- trigonal MgZnSeO (P3m1), Li_Zn, under the most favorable growth conditions for the defect: ML-r²SCAN with HSE06 band edges (remark: further charges may be stable) defect formation energy with EF halfway between the VBM and CBM 0.29 eV
- Ba3SiO5 (I4/mcm), Co on Si's site, in the growth that favours it most: ML-r²SCAN with HSE06 band edges (remark: further charges may be stable) defect formation energy with EF halfway between the VBM and CBM -0.70 eV
- orthorhombic BaYCuTe3 (Cmcm), H_i, under the most favorable growth conditions for the defect: ML-r²SCAN+rVV10 with HSE06 band edges (remark: further charges may be stable) defect formation energy with EF halfway between the VBM and CBM 1.90 eV
- MoSe2 (P63/mmc), Nb on Mo's site, in the growth that favours it most: ML-r²SCAN+rVV10 with HSE06 band edges (remark: further charges may be stable) defect formation energy with EF halfway between the VBM and CBM -0.33 eV